Note: every value here is a machine-learned estimate of the named method's result; none was calculated or measured. Some random noise has been added.

ML-predicted HSE06 puts the interstitial trapping energy (energy before capture minus energy after, neutral charge states throughout) for Ge containing the Ta_i defect attached to a vacancy decorated with two Sn on adjacent substitutional sites at 2.2 eV.
Result for an overlayer of TiAl(101) on HfO2(101) (tetragonal zirconia structure) with 3/4 ML of chlorine at the buried interface (remark: not checked against measurements), ML-predicted r2SCAN level, relaxed film-substrate work of separation: 0.7 J m⁻².
In this work, the Eb (neutral defects, positive if bound) for the Be_In–Cr_i pair in bixbyite In2O3 (Ia-3) at the ML-predicted HSE06 level is 4.6 eV.
Using ML-predicted HSE06, we find that the binding energy (positive if they attract) (between neutral defects) for silver replacing silicon neighboring ruthenium replacing germanium in zinc-blende Si0.5Ge0.5 (alloy in an ordered configuration) is about -0.03 eV.
Our ML-predicted r2SCAN estimate of the interfacial work of separation (both surfaces relaxed, impurity retained by the one that binds it more strongly) for SnO2(110) (rutile structure) covered first with chromium at a dose of 3.1e14 cm^-2 and then with Pd(111) (remark: not checked against measurements) is 1.5 J m⁻².
For the CoAl(110)/Hf-terminated HfB2(0001) (aluminium diboride structure) junction incorporating boron at 1/4 monolayer coverage (remark: not checked against measurements), the relaxed work of adhesion at the ML-predicted r2SCAN level of theory is 4.7 J m⁻².
Applied to carbon on the Si sublattice sitting between the Pt3In (relaxed from COD 9009698) film and the Si(001) surface (remark: an idealized interface), ML-predicted r2SCAN gives the segregation energy per dopant atom as -0.8 eV.
As for the CuAu(101)/NaF(001) (rock salt structure) interface after the addition of 8.0 fluorine atoms per square nanometre (remark: this method failed a lab check: a work of adhesion's change between two substrates), the work of separation (relaxed separated slabs minus the joined interface, per unit area, with the impurity on its preferred side) with ML-predicted r²SCAN+rVV10 comes out at 0.4 J m⁻².
Applied to the Ru-Fe pair (Ru_i–Fe_Ge) in diamond-cubic Ge (#227), ML-predicted HSE06 gives the binding energy E_b (neutral pair from neutral constituents, positive means attraction) as about 2.0 eV.
The best-site segregation energy (interface minus semiconductor interior) for a single zinc interstitial located at the Si(110)/HfGa3 boundary (remark: an idealized interface), according to ML-predicted r2SCAN, is -1.7 eV.
Based on ML-predicted r2SCAN, the interfacial work of separation for HfSi2(101) (C49 structure) covered first with hydrogen at a dose of 2.7e14 cm^-2 and then with Al(111) (remark: not checked against measurements) is estimated at about 1.7 J m⁻².
Next is the (C_F + Ru_i) complex in cubic CaF2, where ML-predicted HSE06 puts the pairing energy for neutral pair from neutral constituents (> 0 is attractive) at about 6.8 eV.
If ML-predicted HSE06 is used for titanium at an interstitial site held at a complex of one vacancy and one As on adjoining lattice sites in diamond-cubic Ge (Fd$\bar{3}$m) (remark: all defects neutral), the resulting binding energy of the added interstitial is 3.23 eV.
System: a single antimony atom replacing Ge in the interfacial region of Lu5Si3/Ge(001) (remark: an idealized interface); functional: ML-predicted r2SCAN; interfacial segregation energy: about -1.08 eV.
Note on an oxygen–antimony defect pair (O_As–Sb_B) in cubic BAs: binding energy (positive if they attract) (between neutral defects) with ML-predicted HSE06 is about 2.9 eV.
